Calculated results with some random noise added

{"formula": "θ-Al2O3", "sg": "C2/m", "case": "aluminum-vacancy-assisted migration of aluminum-site hafnium, doubly negative", "xc": "approximate HSE06", "migration barrier along [0 1 0] [eV]": 2.58}